Neural-network predictions for real and hypothetical materials (not calculations):

| Crystal | Space group | Case | Functional | Remark | Result |
|---|---|---|---|---|---|
| CaSb2Sc6Te3 | C2/m, #12 | - | ML-HSE06 | - | estimated energy band gap 0.00 eV |
| Ti3Zn2Ga | P-3m1 | - | ML-r2SCAN | - | estimated energy band gap 0.00 eV |
| InAlP (In fraction 0.9375)–AlGaSb (Al fraction 0.1875) heterointerface, (001) orientation, at the in-plane lattice constant of InP | - | - | ML-HSE06 with spin–orbit coupling | this method failed a lab check | conduction band offset (Al0.1875Ga0.8125Sb relative to In0.9375Al0.0625P) 0.50 eV |
| β-Al0.5In0.5GaO3–β-(In0.125Ga0.875)2O3 heterointerface, (010) orientation, at the in-plane lattice constant of β-Al0.75Ga1.25O3 | - | - | an ML model of a dielectric-dependent hybrid with spin–orbit coupling | this method failed a lab check | valence band offset (β-Al0.5In0.5GaO3 relative to β-In0.25Ga1.75O3) 0.27 eV |
| CuH6K2Li | P-3m1, #164 | - | ML-r2SCAN | - | hole effective mass 2.49 m_0 |
| Ag host with I solute at T = 400 K | - | - | ML-r2SCAN | - | free energy of solute segregation to grain boundaries -0.70 eV |
| Al3C3Dy | P6_3/mmc, #194 | (21-30) facet | ML-r2SCAN | - | specific surface energy 2.04 J/m2 |
| R-3m Th3N4(0001) on F-43m InAs(110) | - | - | ML-r2SCAN+rVV10 | this method failed a lab check | work per unit area to separate the interface into two free surfaces 0.79 J/m2 |
| C3Ga7Sb3 | P6_3mc, #186 | (0001) facet | ML-r2SCAN | - | r²SCAN adsorption energy of H -0.24 eV |
| cubic C (111)/Zn2PN3 (100) interface | - | - | ML-r2SCAN+rVV10 with HSE06 band edges | - | valence band offset (C relative to Zn2PN3) 0.65 eV |
| Ba2O9P2Te | P-1, #2 | potassium-on-barium substitution (K_Ba), under the most favorable growth conditions for the defect | ML-r2SCAN with HSE06 band edges | further charges may be stable | defect formation energy at mid-gap -0.23 eV |
| NiZr on amorphous Al2O3 | - | - | ML-r2SCAN | a learned potential made the glass | unrelaxed Wad 2.96 J/m2 |
| Cs4HfO4 | Ibam | - | ML-r2SCAN | without LO-TO splitting | highest phonon wavenumber at q = 0 (without LO–TO splitting) 678 cm⁻¹ |
| a-Zr0.29As0.08Sb0.07Se0.56 | - | - | ML-r2SCAN | a learned potential made the glass | dielectric constant κ (static) 22.2 |
| AuGa2N3 | P6_3mc, #186 | - | ML-r2SCAN | - | formation energy per atom -0.08 eV atom⁻¹ |
| InSi2 | I4_1/amd, #141 | vacancy-mediated silicon self-diffusion, path: the easiest | ML-r2SCAN on a learned potential's paths | - | migration energy 0.44 eV |
| La14SnY | P4/mmm, #123 | - | ML-r2SCAN | - | formation energy per atom -0.10 eV atom⁻¹ |
| HfSSe3Sr2 | Immm, #71 | - | ML-r2SCAN+rVV10 | - | formation energy per atom -2.06 eV atom⁻¹ |
| Sn (101)/SnO2 (101) stack | - | - | ML-r2SCAN+rVV10 | this method failed a lab check | work per unit area to separate the interface into two free surfaces 1.36 J/m2 |
| Hf8PSb3Te4 | R-3m, #166 | - | ML-r2SCAN | - | formation energy per atom -0.82 eV atom⁻¹ |
| CaZrO3 (001) covered by Cu (111) | - | - | ML-r2SCAN+rVV10 with HSE06 band edges | - | electron injection barrier 1.91 eV |
| BiOsTe | P-1, #2 | - | ML-r2SCAN | - | electronic contribution to the dielectric constant 23.0 |
| Na3Pa3Rb8Se16Y2 | P2_1, #4 | - | ML-HSE06 | - | estimated energy band gap 2.41 eV |
| InGaSb (In fraction 0.4375)–In0.8125Ga0.1875As0.75Sb0.25 heterointerface, (001) orientation, at the in-plane lattice constant of InAs | - | - | ML-HSE06 with spin–orbit coupling | this method failed a lab check | conduction band offset (In0.8125Ga0.1875As0.75Sb0.25 relative to In0.4375Ga0.5625Sb) -0.71 eV |
| HgZnS (Hg fraction 0.625)–Cd0.8125Mg0.1875S0.8125Te0.1875 heterointerface, (001) orientation, at the in-plane lattice constant of InP | - | - | ML-HSE06 with spin–orbit coupling | this method failed a lab check | conduction band offset (Cd0.8125Mg0.1875S0.8125Te0.1875 relative to Hg0.625Zn0.375S) 0.74 eV |
| Ge4HgN4RhS4 | I-4, #82 | - | ML-r2SCAN | - | hole effective mass 5.0 m_0 |
| Ga2Al4O9 | P-3c1 | (0001) surface | ML-r2SCAN | - | specific surface energy 1.57 J/m2 |
| Ag2VO2(AsO4) | P-1 | F on O's site | ML-DD-RSH-CAM | further charges may be stable | (0/-) level relative to the valence band maximum 2.56 eV |
| La7Cu5 | C2/m | - | ML-r2SCAN | - | resistivity ρ at 300 K 160 μΩ cm |
| Au4B2F32Sr3 | P3, #143 | - | ML-r2SCAN+rVV10 | - | G 7.5 GPa |
| silicon(IV) selenide | I-42d, #122 | (110) facet | ML-r2SCAN | - | VBM depth below vacuum 6.37 eV |
| MgHg3Se4 | I-42m | Se vacancy, in the growth that favours it most | ML-r2SCAN with HSE06 band edges | further charges may be stable | defect formation energy at mid-gap 0.62 eV |